InP(001)/TiZn₃ interface by ML-r²SCAN with HSE06 band edges (remark: this method failed a lab check) => n-type Schottky barrier height 0.29 eV